Surrogate-model predictions

Crystal; System; Method; Result
crystalline InGaZnO4, with Ga and Zn ordered in rows; interstitial Ga in the first coordination shell of Zr at a site normally held by Zn; ML-estimated HSE06; binding energy (positive if they attract) (Zr_Zn(+2) + Ga_i(+1) → Zr_Zn–Ga_i(+3)) -0.65 eV
zinc-blende GaP; Nb_Ga-V_P complex; ML-estimated HSE06; binding energy (attraction positive) for Nb_Ga(-1) + v_P(-1) → Nb_Ga–v_P(-2) 1.59 eV
bixbyite Y2O3; Pt_int^+1; estimated HSE06; migration barrier 1.17 eV
fluorite CaF2; Al on Ca's site next to In on Ca's site; ML-estimated HSE06; equilibrium binding energy at mid-gap -0.1 eV